Compound	Space group	Functional	Remark	Result
tetragonal Rb2Li7Sb3	#129	ML-r2SCAN+rVV10	-	predicted band-gap energy 1.20 eV
Ti4ScSe8	R-3m	ML-r2SCAN+rVV10	-	ΔE_f -1.44 eV/atom
monoclinic In5Ir2 (112)	#12	ML-r²SCAN	-	surface energy 0.86 J/m²
P4/mmm NbIr(101) on Fm-3m LiI(100)	-	ML-r2SCAN+rVV10	this method failed a lab check	W_sep 0.86 J/m²
trigonal Ta6MoN7 (11-20)	#144	ML-r²SCAN	-	surface energy 2.92 J/m²
Ni2B (101) [I4/mcm]/SrMg2As2 (10-11) [P-3m1]	-	ML-r2SCAN+rVV10	this method failed a lab check	W_sep 1.82 J/m²
triclinic SrMgF6	#2	ML-r2SCAN+U	-	hole effective mass 6.3 m₀
In impurity in Ag at T = 700 K	-	ML-r²SCAN	-	free energy of solute segregation to grain boundaries -0.12 eV
amorphous Al0.74Sr0.19Si0.07O1.44	-	ML-r²SCAN	a learned potential made the glass	predicted energy gap including band tails 4.07 eV
monoclinic Li2MnPbCl6	#4	ML-HSE06	-	predicted band-gap energy 4.81 eV
orthorhombic ZrNiMg4 (001)	#51	an ML model of the study of adsorption in HSE06+D4 (starting from r2SCAN+rVV10's structures)	-	H* adsorption energy ΔE_ads (hybrid DFT, HSE06+D4) -0.83 eV
orthorhombic Mn2Al3VFe3Ni3	#42	ML-r²SCAN	-	ΔE_f -0.28 eV/atom
Ag (100) [Fm-3m]/SrAgP (0001) [P63/mmc] Schottky contact	-	ML-r2SCAN+rVV10 with HSE06 band edges	this method failed a lab check	electron Schottky barrier 1.08 eV
Ag2GeS3 (110) [Cmc21]/HfO2 (11-1) [P21/c] heterojunction	-	ML-r2SCAN+rVV10 with HSE06 band edges	-	valence band offset (Ag2GeS3 relative to HfO2) 2.27 eV
triclinic La4Sc8Al10Zn5P3	#2	ML-r2SCAN, from the Fermi surface	-	mean intraband plasma frequency 1.96 eV
Nb6Ni2AsP3	P-4b2	ML-r²SCAN	-	ħω_p 2.20 eV